Estimates, from a fitted model

Here, La₂HgI₂Br₆ has an ML-estimated ionization energy of 7.92 electronvolts.
At room temperature, TlLu(WO4)2 has an ML-estimated linear expansion coefficient of 8 ppm/°C.
Gd5Ir3 datasheet
ML-estimated formation enthalpy (typ.): -0.71 eV atom⁻¹
What's the ML-estimated atomic volume Ω of NaCaH₆N₃? It's 10.7 Å³.